At the ML-r2SCAN level, the (02-21) surface of In7Te10 in R32 shows an E_surf of 0.3 J/m2. At the ML-r2SCAN level, the (010) surface of La4MgAg2SbAu6 in P-1 shows an E_surf of 0.9 J/m2.